Machine-learning estimates, not calculations

estimated r²SCAN+rVV10 predicts that orthorhombic Pd2B(110) on an orthorhombic Ba2ZnBi2(011) substrate (remark: this method failed a lab check: work of separation) has a work of separation of 1.67 J/m².
estimated r²SCAN+rVV10 predicts that cubic TbMg(100) on a rhombohedral B6O(10-11) substrate (remark: this method failed a lab check: work of separation) has a work of separation of 3.84 J/m².
estimated r²SCAN+rVV10 gives P63/mmc Co(10-11) on P6/mmm CoSn(0001) a work of separation of 4.19 J/m².
estimated r²SCAN+rVV10 predicts that tetragonal TaNi2(001) on an orthorhombic BiTi8O7(010) substrate has a work of separation of 2.89 J/m².
estimated r²SCAN+rVV10 predicts that cubic ZrRu(111) on a trigonal Nd2O2Se(01-11) substrate (remark: this method failed a lab check: work of separation) has a work of separation of 1.87 J/m².
estimated r²SCAN+rVV10 gives Pm-3m HoRh(111) on R-3m Y2C(0001) a work of separation of 2.61 J/m².
estimated r²SCAN+rVV10 predicts that cubic Sc3InN(100) on a cubic TiN(100) substrate has a work of separation of 1.55 J/m².
estimated r²SCAN+rVV10 predicts that hexagonal CuAlO2(10-10) on a tetragonal Cu2CdGeSe4(001) substrate has a work of separation of 0.41 J/m².
estimated r²SCAN+rVV10 predicts that cubic ZrW2(111) on a cubic TiIr3(110) substrate has a work of separation of 5.96 J/m².
estimated r²SCAN+rVV10 predicts that orthorhombic AgCuS(010) on a tetragonal BaHfN2(001) substrate has a work of separation of 0.65 J/m².
estimated r²SCAN+rVV10 predicts that cubic LiH(100) on a tetragonal SnO(001) substrate has a work of separation of 0.23 J/m².
estimated r²SCAN+rVV10 gives cubic Ag(100) on a rhombohedral KSmS2(0001) substrate (remark: this method failed a lab check: work of separation) a work of separation of 0.25 J/m².
estimated r²SCAN+rVV10 gives P-3m1 Sc2C(0001) on Pm-3m NdCd(100) a work of separation of 2.17 J/m².
estimated r²SCAN+rVV10 predicts that hexagonal Ti2GaN(0001) on a tetragonal SnO2(100) substrate (remark: this method failed a lab check: work of separation) has a work of separation of 5.22 J/m².
estimated r²SCAN+rVV10 predicts that SnSe(010) (Cmcm) on a cubic PbSe(100) substrate has a work of separation of 0.44 J/m².
estimated r²SCAN+rVV10 gives cubic Fe3Si(110) on an orthorhombic PbZrO3(001) substrate (remark: this method failed a lab check: work of separation) a work of separation of 1.81 J/m².
estimated r²SCAN+rVV10 gives cubic V(100) on a tetragonal Co2B(101) substrate a work of separation of 4.87 J/m².
estimated r²SCAN+rVV10 gives hexagonal NaO(10-10) on an orthorhombic KAs(001) substrate a work of separation of 0.77 J/m².
estimated r²SCAN+rVV10 gives orthorhombic V2C(010) on a cubic Ca3PN(110) substrate (remark: this method failed a lab check: work of separation) a work of separation of 1.98 J/m².
estimated r²SCAN+rVV10 gives tetragonal Ta2Si(101) on a cubic CuAu3(100) substrate a work of separation of 3.71 J/m².
estimated r²SCAN+rVV10 predicts that hexagonal Tl(10-10) on a tetragonal Ba2SnO4(001) substrate (remark: this method failed a lab check: work of separation) has a work of separation of 0.54 J/m².
estimated r²SCAN+rVV10 predicts that P-3m1 Ni2In3(0001) on Pm-3m TiRu(110) has a work of separation of 2.77 J/m².
estimated r²SCAN+rVV10 predicts that P63/mmc Ti(0001) on R-3m SnSb2Te4(0001) (remark: this method failed a lab check: work of separation) has a work of separation of 2.01 J/m².
estimated r²SCAN+rVV10 predicts that cubic Pd(111) on an orthorhombic NiGe(001) substrate has a work of separation of 3.46 J/m².